Neural-network predictions for materials that may not exist (not calculations):

Q: What does ML-r2SCAN, quasi-harmonic to first order give for La2Sm6NbW3O16 in P4/mmm?
A: The mean linear thermal expansion coefficient at 300 K from r2SCAN is 6.7 ppm/K.

Task: estimate the ML-r2SCAN, quasi-harmonic to first order result for Zr₂MoZn in Fm3̄m.
Answer: mean linear thermal expansion coefficient at 300 K from r2SCAN 8.3 ppm/K